In place of calculations or measurements, all entries below give a machine-learned model's estimate of what the named method would yield. Some random noise has been added.

At the ML-predicted r2SCAN level, the interfacial segregation energy for Ni at an interstitial site placed at the Au-on-SiGe(001) interface (remark: an idealized interface) is -1.0 eV.
The work of separation (relaxed separated slabs minus the joined interface, per unit area, with the impurity on its preferred side) obtained with ML-predicted r2SCAN+rVV10 for the interface between Mo(110) and tetragonal zirconia-type ZrO2(101) containing 7.3 F atoms per square nanometre (remark: this method failed a lab check: a work of adhesion's change between two substrates) is 1.9 J/m2.
The ML-predicted HSE06 prediction for the pair binding energy (neutral charge states, negative if unbound) of the Cr_i defect directly beside N on the Si sublattice in Si (Fd-3m) is about 1.6 eV.
Turning to a pair of adjacent defects in SiGe comprising Li substituting for Si and an empty Ge lattice site (remark: all defects neutral), the ML-predicted HSE06 defect-pair binding energy amounts to 1.78 eV.
For the relaxed work of separation (impurity left on the energetically preferred surface) for K(110) bonded to Hf-ended aluminium diboride-type HfB2(0001) with Si at 1.17 monolayer coverage in between (remark: not checked against measurements), the ML-predicted r2SCAN value is 1.4 J/m².
Using ML-predicted r2SCAN+rVV10, we find that the relaxed separation work for a film of Ga(010) on MgF2(100) (rutile structure) with 14.3 atoms/nm² of H at the interface (remark: this method failed a lab check: a work of adhesion's change between two substrates) is 0.34 J/m².
According to ML-predicted HSE06, the pair binding strength (energy by which the neutral pair lies below its separate neutral constituents) for orthorhombic Si2N2O containing Hf occupying one N site and a vacant N site as nearest neighbours equals 2.15 eV.
The short answer is that the ML-predicted r2SCAN relaxed separation energy per unit area for the Ag(111)/Zr-ended orthorhombic perovskite-type CaZrO3(010) interface after the addition of 3.1 atoms/nm² of C (remark: not checked against measurements) is 0.99 J/m².
The relaxed work of separation that ML-predicted r2SCAN+rVV10 assigns to the interface between Pd(111) and Mo2C(101) (ζ-Fe2N structure) containing 8.3e14 atoms/cm² of F (remark: this method has passed no lab check, and failed one on pairs that react) is about 0.9 J/m2.
[ML-predicted HSE06] The binding energy (energy released when two neutral defects form a neutral pair) for cubic BN with a vacancy left by a missing B atom sitting right next to the F-on-N substitution is 6.58 eV.
Going by ML-predicted HSE06, the neutral binding energy (referenced to the two isolated neutral defects, positive if pairing is favoured) for the nearest-neighbour configuration of Nb occupying one Ge site and B occupying one Ge site in SiGe, ordered as zinc blende (the real alloy is random) should be about 1.0 eV.
Next is a complex of Li occupying one Ge site and interstitial Sc at nearest-neighbour separation in SiGe (F-43m), where ML-predicted HSE06 puts the binding energy (separated minus paired, all defects neutral) at 3.11 eV.
